Estimated by a model fitted to DFT

{"formula": "Fm-3m PbSe(110) on C2/c Nb2O5(100)", "xc": "surrogate r2SCAN+rVV10", "interfacial work of separation [J/m2]": 0.4}
{"formula": "Fm-3m RbCl(110) with a P6₃/mmc Zn(10-10) overlayer", "xc": "surrogate r2SCAN+rVV10", "remark": "this method failed a lab check: work of separation", "interfacial work of separation [J/m2]": 0.3}